Approximate values: calculated results with some random noise added.

Result for largely disordered Zn on top of amorphous Al2O3, with 4.5 interfacial O atoms per nm² (remark: a learned potential made the glass), approximate r2SCAN meta-GGA level, unrelaxed work of separation: about 2.97 J/m².
According to approximate r2SCAN+rVV10, the unrelaxed work of separation for monolayer ZrS3 on Mo(110) (remark: the sheet didn't stay whole) equals 6.13 J/m².
What does approximate r2SCAN meta-GGA give for the unrelaxed work of separation of Al3Zr on top of amorphous Al2O3 (remark: a learned potential made the glass)? about 1.82 J/m².
The approximate r2SCAN meta-GGA result for the unrelaxed work of separation of crystalline HfTaN2 on top of amorphous Al2O3, with 4.5 interfacial O atoms per nm² (remark: a learned potential made the glass) is about 4.47 J/m².
For crystalline HfWC2 on top of amorphous HfO2 (remark: a learned potential made the glass), the unrelaxed work of separation expected from approximate r2SCAN meta-GGA is 2.01 J/m².
With exchange and correlation described by approximate r2SCAN meta-GGA, the unrelaxed work of separation for Nb3Ir on amorphous HfO2 (remark: a learned potential made the glass) is about 3.8 J/m².
For crystalline Zr3NbC4 on top of amorphous HfO2 (remark: a learned potential made the glass), we find the approximate r2SCAN meta-GGA unrelaxed work of separation to be 1.47 J/m².
If approximate r2SCAN+rVV10 is used for ML Sb2Te3 contacted by Sn (100), the resulting unrelaxed work of separation is about 0.05 J/m².
The approximate r2SCAN meta-GGA prediction for the unrelaxed work of separation of MgNi on top of amorphous Al2O3 (remark: a learned potential made the glass) is about 1.91 J/m².
[approximate r2SCAN meta-GGA] The unrelaxed work of separation for crystalline Mo3VC4 on amorphous Al2O3 with 2 O/nm² between them (remark: a learned potential made the glass) is 2.0 J/m².
The approximate r2SCAN meta-GGA functional places the unrelaxed work of separation for crystalline Al on top of amorphous Al2O3, with 2 interfacial O atoms per nm² (remark: a learned potential made the glass) at about 2.16 J/m².
Result for CoTc on top of amorphous ZrO2 (remark: a learned potential made the glass), approximate r2SCAN meta-GGA level, unrelaxed work of separation: about 2.36 J/m².
The approximate r2SCAN meta-GGA number for the unrelaxed work of separation of crystalline Nb3HfN4 on top of amorphous Al2O3, with 4.5 interfacial O atoms per nm² (remark: a learned potential made the glass) is about 4.0 J/m².
With the approximate r2SCAN meta-GGA functional, the unrelaxed work of separation for CoHf on top of amorphous SiO2 (remark: a learned potential made the glass) works out to about 1.91 J/m².
Within the approximate r2SCAN meta-GGA approximation, the unrelaxed work of separation for largely disordered Ni3Ti on top of amorphous HfO2, with 7 interfacial O atoms per nm² (remark: a learned potential made the glass) takes the value about 4.0 J/m².
